# Learned estimates of DFT results

[ML-r2SCAN] W alloyed with Y (T = 600 K): grain boundary segregation free energy = -1.9 eV